Predictions of a model fitted to DFT for possibly hypothetical materials (not simulated directly):

When the (0001) surface of WSb2 (P6222) is calculated with ML-r²SCAN, the E_surf is 0.66 J m⁻².
We ran ML-r²SCAN on the (11-20) surface of Nb5Ta2 (R-3m) and found that its *H2O adsorption energy ΔE from r2SCAN is -0.83 eV.